Read every value below as a machine-learned estimate of what the stated method would give, not as a calculation or measurement. Some random noise has been added.

At the ML-estimated HSE06 level, the interstitial binding energy (relative to the existing neutral cluster and a distant neutral interstitial, positive if bound) for a single Nb interstitial added to a vacant site bordered by one Si in substitutional positions in germanium is 3.5 eV.
When the vacancy-centred CV cluster in Si-I after capturing the Na interstitial is treated with ML-estimated HSE06, the interstitial trapping energy (energy before capture minus energy after, neutral charge states throughout) is 3.44 eV.
The ML-estimated HSE06 value of the pairing energy (neutral defects, positive if bound) for Mo on Si's site next to Se on Si's site in diamond cubic Si (Fd-3m) is about 2.25 eV.
With the ML-estimated HSE06 functional, the cumulative binding energy for a single GaMgV defect in diamond cubic Si (remark: all defects neutral) works out to 3.7 eV.
We consider Si containing one Nb atom in an interstitial position attached to a single N3V defect, for which the ML-estimated HSE06 attachment energy (one extra neutral interstitial joining a neutral cluster, positive if bound) is 1.76 eV.
The short answer is that the ML-estimated HSE06 binding energy E_b (neutral defects, positive means attraction) for Ge-site P complexed with Ge-site vanadium in zinc-blende SiGe (F-43m, #216, an ordered alloy) is 0.5 eV.
The table lists the ML-estimated HSE06 E_bind (positive means attraction) for neutral pair from neutral constituents for the complex formed by a sodium interstitial and a substitutional yttrium impurity at the silicon site in zinc-blende Si₀.₅Ge₀.₅ (modeled as an ordered alloy) as 2.1 eV.
Our ML-estimated HSE06 estimate of the complex binding energy (neutral defects, > 0 is attractive) for a vacancy of Ge next to Mg on Ge's site in diamond-cubic Ge (Fd-3m) is 2.2 eV.
Property: complex binding energy for neutral pair from neutral constituents (energy cost of separating the pair); system: Mg on Si's site next to Na on Ge's site in zinc-blende SiGe (F-43m, an ordered alloy); ML-estimated HSE06 value: about 2.5 eV.
If you need the total binding energy (fully separated minus clustered, neutral charge states throughout) for a monovacancy with one Ga and one Sb substituted in its first shell in Si, ML-estimated HSE06 gives 3.2 eV.
For Al on Si's site next to Ru on Si's site in diamond cubic Si (Fd-3m), ML-estimated HSE06 gives the binding energy (positive if they attract) (between neutral defects) as -0.08 eV.
Going by ML-estimated HSE06, the binding energy of the complex for neutral pair from neutral constituents (positive means attraction) for the Se–H complex ($\mathrm{Se_{Ge}}$–$\mathrm{H_{i}}$) in Ge should be about 1.3 eV.
For the complex binding energy (neutral pair from neutral constituents, energy released on pairing) for Co on Ge's site next to interstitial Na in zinc-blende SiGe (F-43m, an ordered alloy), the ML-estimated HSE06 value is 1.3 eV.
We consider Mn at an interstitial site trapped by a vacancy with three P on neighbouring lattice sites in diamond-cubic Ge, for which the ML-estimated HSE06 incremental binding energy (separate cluster and interstitial minus the combined complex, all neutral) is 4.1 eV.
If ML-estimated HSE06 is used for Co$_{\mathrm{Si}}$–B$_{\mathrm{i}}$ in zinc blende Si$_{0.5}$Ge$_{0.5}$ (an ordered alloy), the resulting E$_b$ for neutral pair from neutral constituents (energy cost of separating the pair) is 2.4 eV.
For a pair made of a gallium atom occupying a silicon lattice site and the aluminum interstitial in zinc-blende Si0.5Ge0.5 (an ordered alloy), the ML-estimated HSE06 binding energy (positive if they attract) (between neutral defects) is about 1.8 eV.
The ML-estimated HSE06 result for the binding energy (positive if they attract) (between neutral defects) of a complex of substitutional Si and substitutional Nb in diamond-cubic germanium is 0.0 eV.
Method: ML-estimated HSE06; property: binding energy (positive if they attract) (between neutral defects); structure: the scandium-boron pair (Sc_i–B_Si) in zinc-blende GeSi (F-43m, cubic, an ordered alloy); value: 1.9 eV.
